Output of a DFT surrogate for real and hypothetical materials (not simulated directly).

We ran ML-r2SCAN on hexagonal AgCa$_{2}$P$_{3}$Zn$_{2}$ in P6$_{3}$/mmc, No. 194 and found that its modulus of rigidity is 44.1 GPa.
We ran ML-r2SCAN on cubic GeNiY in F$\bar{4}$3m, No. 216 and found that its modulus of rigidity is 38.8 GPa.
We ran ML-r2SCAN+rVV10 on monoclinic AsMg$_{2}$Sb$_{3}$Sn$_{2}$ in C2, No. 5 and found that its modulus of rigidity is 19.6 GPa.
When orthorhombic H$_{3}$MgO$_{7}$STb in Pnma, No. 62 is calculated with ML-r2SCAN+U, the modulus of rigidity is 40.8 GPa.
We ran ML-r2SCAN on hexagonal InLiSe$_{2}$Y$_{4}$ in P$\bar{6}$m2, No. 187 and found that its modulus of rigidity is 32.1 GPa.
We ran ML-r2SCAN+U+rVV10 on triclinic CrFe$_{2}$MnO$_{6}$ in P$\bar{1}$, No. 2 and found that its modulus of rigidity is 84 GPa.
When triclinic Ca$_{3}$Cr$_{3}$O$_{16}$P$_{4}$ in P$\bar{1}$, No. 2 is calculated with ML-r2SCAN+U, the modulus of rigidity is 41.5 GPa.
When ScMg2Cu3 in P1 is calculated with ML-r2SCAN, the modulus of rigidity is 32.4 GPa.
We ran ML-r2SCAN+rVV10 on monoclinic MgO$_{4}$Te in P2$_{1}$/c, No. 14 and found that its modulus of rigidity is 97 GPa.
When monoclinic CeCs$_{2}$Cu$_{2}$Sb$_{3}$Se$_{7}$ in P2$_{1}$/m, No. 11 is calculated with ML-r2SCAN+rVV10, the modulus of rigidity is 17.3 GPa.
When Ba2AuSb in Fm-3m is calculated with ML-r2SCAN+rVV10, the modulus of rigidity is 20.4 GPa.
When tetragonal Bi$_{3}$Cl$_{4}$GdO$_{4}$ in P4mm, No. 99 is calculated with ML-r2SCAN+U+rVV10, the modulus of rigidity is 36.6 GPa.